Estimates, from a fitted model

Columns: ML-estimated band gap [eV]; ML-estimated thermal conductivity k [W/(m K)]; ML-estimated Debye θ [K]; ML-estimated static permittivity
V3ClO5 1.1 3.83 415 10.2
IrGeTe 0.9 9.4 333 24.3
BaGd1.9Nd0.1O4 4.9 1.49 344 21.6
CuCdGaSe3 1.7 1.78 224 11.0
Te3SO8 3.8 1.78 257 17.4
Nd3MgGaS7 (neodymium magnesium gallium sulfide) 2.8 1.08 297 16.2
Mg2CaSi2O7 7.3 2.77 600 8.2
N46H32 5.2 2.84 271 3.47
Cu1.435Ag0.615Mn0.98Sn0.99Se4 1.2 1.09 203 12.2
CsGdCdS3 (cesium gadolinium cadmium sulfide) 3.5 0.99 196 11.9
VAs0.01P0.99O5 [Cc] 2.3 4.75 490 12.0
Mg0.96Tb0.04SnO3 (magnesium terbium tin oxide) 4.5 8.7 568 11.3
Tl2GeSe3 1.4 0.407 126 20.8
SO 3.5 4.33 205 4.35
Co2OF2 4.2 4.77 442 8.2
Ga2S6AsRh 1.9 1.90 267 11.0
Cl2Mg3S2 5.0 3.03 391 8.9
InFe2BiO6 (indium iron bismuth oxide) 1.8 3.58 403 30.4
Tb(InTe2)3 0.70 0.59 165 19.1
Cu0.36Ba0.64SeO3 [Pnma] 2.9 1.61 271 8.6
Rb3GaTe3 (rubidium gallium telluride) 2.3 0.65 130 7.6
ZnIn2Se0.46Te3.54 1.4 1.70 183 11.5
BaLa1.4Gd0.6Te4 1.3 0.74 170 17.1
TiNO 1.7 7.2 665 27.8
KTaTe6 (potassium tantalum telluride) 0.70 4.45 132 14.8
BiFTe 0.70 1.08 151 44.0
ZnEr2S4 (zinc erbium sulfide) 2.8 2.91 276 11.6
Sr2GeTe2Se2 1.3 0.75 185 12.3
CuY0.8Bi1.2O4 1.6 2.45 318 22.4
Ba1.293BrH2.447Sr0.431 3.1 1.50 238 10.3
Ag2.1Li0.9P (silver lithium phosphide) 1.1 15.2 213 17.7
Sm-Yb-Mg-Bi compound Sm0.3Yb0.7Mg2Bi2 0.17 2.23 198 19.6